Estimated by a model fitted to DFT

{"formula": "HfO2", "sg": "Pca21", "case": "Br on O's site next to interstitial N", "xc": "ML-predicted DFT-HSE06", "pairing energy for Br_O[1+] + N_i[2+] ⇌ (Br_O-N_i)[3+] (energy cost of separating the pair) [eV]": -0.2}